Rough figures, taken from calculations and perturbed at random.

Estimated E$_{bind}$ (isolated defects minus complex) for neutral pair from neutral constituents for carbon on the aluminum site complexed with hydrogen in an interstitial position ($\mathrm{C_{Al}}$–$\mathrm{H_{i}}$) in α-aluminium oxide (approximate DFT-HSE06): about 5.12 eV.
This section concerns carbon on the oxygen site complexed with fluorine on the oxygen site (CO–FO) in low quartz (silicon dioxide) (remark: C_O–F_O(0) has rearranged away from the named sites; the host may rearrange around F_O(0)), whose E$_{bind}$ (isolated defects minus complex) for neutral pair from neutral constituents in approximate DFT-HSE06 is 4.26 eV.
The table lists the approximate DFT-HSE06 E$_{bind}$ (isolated defects minus complex) for neutral pair from neutral constituents for arsenic on a lattice site complexed with nitrogen in an interstitial position ($\mathrm{As_{Si}}$–$\mathrm{N_{i}}$) in diamond cubic elemental silicon as 1.42 eV.
The short answer is that the approximate DFT-HSE06 E$_{bind}$ (isolated defects minus complex) for neutral pair from neutral constituents for chlorine on the oxygen site complexed with iron on the gallium site (ClO–FeGa) in β-gallia is about 0.99 eV.
For lithium on the aluminum site complexed with zinc on the aluminum site (LiAl–ZnAl) in 2H-aluminium nitride, approximate DFT-HSE06 gives the E$_{bind}$ (isolated defects minus complex) for neutral pair from neutral constituents as about 0.0 eV.
If approximate DFT-HSE06 is used for C on As's site next to N on As's site in zinc-blende GaAs (F-43m), the resulting E$_{bind}$ (isolated defects minus complex) for neutral pair from neutral constituents is about -0.14 eV.
Approximate DFT-HSE06 predicts the E$_{bind}$ (isolated defects minus complex) for neutral pair from neutral constituents for phosphorus on the silicon site complexed with a silicon vacancy (PSi–VSi) in 4H-carborundum (remark: P_Si–v_Si can rearrange into a lower defect; v_Si can rearrange into a lower defect) to be 2.2 eV.
The E$_{bind}$ (isolated defects minus complex) for neutral pair from neutral constituents for gallium on the cadmium site complexed with hydrogen in an interstitial position ($\mathrm{Ga_{Cd}}$–$\mathrm{H_{i}}$) in cubic cadmium(II) telluride, according to approximate DFT-HSE06, is about 1.3 eV.
